Estimated by a model fitted to DFT

formula  theory  remark  result
monoclinic cobalt monogermanide (100) on a wurtzite-derived Zn2PN3(100) substrate  ML-predicted r²SCAN+rVV10  this method failed a lab check: work of separation  interface separation energy 1.5 J/m²
hexagonal scandium diboride (0001) on a cubic cadmium telluride (111)B substrate  ML-predicted r²SCAN+rVV10  this method failed a lab check: work of separation  interface separation energy 2.2 J/m²
silver(001)/rhenium diboride-structured rhenium diboride (11−20) interface  ML-predicted r²SCAN+rVV10  this method has passed no lab check, and failed one on pairs that react  work of interfacial separation per unit area 2.8 J/m²
cubic trivanadium silicide (100) on an α-V3S(100) substrate  ML-predicted r²SCAN+rVV10  -  interface separation energy 4.9 J/m²
monoclinic hafnium tritelluride (001) on a hexagonal Zr5Si3(10-11) substrate  ML-predicted r²SCAN+rVV10  -  interface separation energy 2.2 J/m²
P63/mmc Mg(10-11) on P63/mmc Ta2GaC(0001)  ML-predicted r²SCAN+rVV10  -  interface separation energy 2.9 J/m²
tetragonal hafnium oxide (001) on a silica(101) (I-42d) substrate  ML-predicted r²SCAN+rVV10  -  interface separation energy 2.6 J/m²
cubic iron monosilicide (110) on a chalcopyrite silver aluminum telluride (101) substrate  ML-predicted r²SCAN+rVV10  -  interface separation energy 1.4 J/m²
bcc molybdenum(110) on a tetragonal gold(I) iodide (001) substrate  ML-predicted r²SCAN+rVV10  this method failed a lab check: work of separation  interface separation energy 1.3 J/m²
aragonite-type lanthanum borate (011) on an orthorhombic calcium orthostannate (010) substrate  ML-predicted r²SCAN+rVV10  -  interface separation energy 1.8 J/m²
Pm-3m ScAl3(110) on C2/c Cu6Sn5(100)  ML-predicted r²SCAN+rVV10  -  interface separation energy 2.3 J/m²
Pa-3 PdAs2(100) on P-3m1 SrMg2N2(0001)  ML-predicted r²SCAN+rVV10  this method failed a lab check: work of separation  interface separation energy 1.2 J/m²